Machine-learning estimates, not calculations

1. bcc niobium (Im-3m), migration of the Te(Nb)–V(Nb) pair: ML-predicted r²SCAN migration barrier 1.19 eV
2. zinc-blende boron nitride, B-site In adjacent to Mn in an interstitial position: surrogate HSE (remark: shallow levels aren't counted) charge-state transition level (0/+) referenced to the VBM 4 eV
3. zinc-blende gallium antimonide, antisite Ga on the Sb sublattice adjacent to Ga-site Mo: surrogate HSE pairing energy (> 0 is attractive) for E_F at the VBM 0.74 eV
4. rutile tin dioxide (P42/mnm), Sn-site Al adjacent to O-site Cl: ML-HSE pairing energy (> 0 is attractive) for E_F at midgap 1.1 eV
5. bixbyite indium oxide (Ia-3), migration of the Nb(In)–V(In) pair, charge state -1: ML-predicted HSE migration barrier 3.22 eV
6. C54 titanium disilicide (Fddd), migration of the Cd(Ti)–V(Ti) pair: surrogate r²SCAN migration barrier 3.73 eV
7. tetragonal SrTiO3 (I4/mcm), Ag on Sr's site next to Li on Ti's site: ML-predicted HSE pairing energy (> 0 is attractive) for (Ag(Sr)-Li(Ti)) (q = 0) formed from Ag(Sr) (q = +1) + Li(Ti) (q = -1) 0.6 eV
8. α-alumina, Al-site Na adjacent to Al-site Si: ML-estimated HSE pairing energy (> 0 is attractive) for neutral pair from neutral constituents 7.29 eV
9. 4H-SiC (P63mc), B on C's site next to Zn on Si's site: ML-predicted HSE (remark: shallow levels aren't counted) charge-state transition level (3-/2-) referenced to the VBM 2.82 eV
10. rutile TiO2 (P42/mnm), K on Ti's site next to Sc on Ti's site: ML-HSE pairing energy (> 0 is attractive) for (K(Ti)-Sc(Ti)) (q = -4) formed from K(Ti) (q = -3) + Sc(Ti) (q = -1) -0.2 eV
11. wurtzite GaN (P63mc), S on N's site next to a vacancy of Ga: ML-estimated HSE (remark: shallow levels aren't counted) charge-state transition level (0/+) referenced to the VBM 1.01 eV
12. zinc-blende boron arsenide, B-site Sr adjacent to Cl in an interstitial position: ML-predicted HSE pairing energy (> 0 is attractive) for E_F at midgap 1.28 eV
13. 2H-aluminum nitride, Al monovacancy adjacent to an Al monovacancy: estimated HSE (remark: shallow levels aren't counted) charge-state transition level (0/+) under the CBM 4.6 eV
14. diamond-cubic silicon (Fd-3m), Re(i) diffusion, charge state +1: estimated r²SCAN migration barrier 1.27 eV
15. fluorite-type calcium fluoride (Fm-3m), Zr(i) diffusion, charge state +4: ML-r²SCAN migration barrier 3.02 eV
16. cubic scandium oxide, O-site F adjacent to O-site N: ML-HSE pairing energy (> 0 is attractive) for (F(O)-N(O)) (q = +5) formed from F(O) (q = +1) + N(O) (q = +4) -0.92 eV
17. tetragonal zirconia (P42/nmc), migration of the Ni(Zr)–V(Zr) pair, charge state -2: ML-predicted HSE migration barrier 3.29 eV
18. baddeleyite-type hafnium oxide, O-site F adjacent to Hf-site P: estimated HSE pairing energy (> 0 is attractive) for E_F at midgap 0.23 eV
19. ZB indium phosphide, In-site Sn adjacent to Cr in an interstitial position: ML-HSE pairing energy (> 0 is attractive) for (Sn(In)-Cr(i)) (q = +2) formed from Sn(In) (q = +1) + Cr(i) (q = +1) -0.31 eV
20. bixbyite yttrium oxide (Ia-3), W(i) diffusion, charge state +4: ML-predicted HSE migration barrier 2.16 eV
21. diamond-cubic germanium (Fd-3m), Li in an interstitial position adjacent to vanadium in an interstitial position: estimated HSE (remark: shallow levels aren't counted) charge-state transition level (0/+) referenced to the VBM 0.61 eV
22. beta-gallium oxide, O-site P adjacent to F in an interstitial position: ML-predicted HSE pairing energy (> 0 is attractive) for E_F at the CBM -0.08 eV
23. zinc-blende GaP (F-43m), Sc on Ga's site next to interstitial F: ML-estimated HSE pairing energy (> 0 is attractive) for neutral pair from neutral constituents 0.47 eV
24. ZrN (Fm-3m), B migration by the vacancy mechanism, rock-salt, on Zr's site, paired with a vacancy of Zr: ML-r²SCAN migration barrier 3.09 eV
25. fcc copper (Fm-3m), vacancy-mediated vanadium diffusion on the Cu sublattice: surrogate r²SCAN migration barrier 0.77 eV
26. sphalerite zinc telluride, Zn-site Hf adjacent to Zn-site Hf: ML-estimated HSE pairing energy (> 0 is attractive) for neutral pair from neutral constituents 0.45 eV
27. sphalerite (zinc sulfide), S-site N adjacent to Zn-site Ti: ML-estimated HSE (remark: shallow levels aren't counted) charge-state transition level (-/0) referenced to the VBM 2.71 eV
28. YOF (R-3m), Ti migration by the interstitial mechanism, rhombohedral, charge +4: estimated r²SCAN migration barrier 2.18 eV
29. rhombohedral lithium tantalate (R3c), Te(i) diffusion, charge state +2: surrogate r²SCAN migration barrier 1.58 eV
30. 2H-tungsten diselenide, W-site Al adjacent to W-site Fe: estimated HSE pairing energy (> 0 is attractive) for (Al(W)-Fe(W)) (q = -1) formed from Al(W) (q = -1) + Fe(W) (q = 0) 0.13 eV
31. bulk 2H-molybdenum disulfide (P63/mmc), Ru(i) diffusion, charge state +1: ML-HSE migration barrier 1.12 eV
32. α-quartz silica (P3221), interstitial vanadium diffusion, charge state +3: surrogate HSE migration barrier 0.57 eV